Surrogate-model predictions

formula; symmetry; system; method; remark; acceptor ionization energy (0/−) [eV]
hafnium oxide; Pca21, no. 29; B_Hf–W_Hf complex; ML-DFT-HSE06; shallow levels aren't counted; 3.82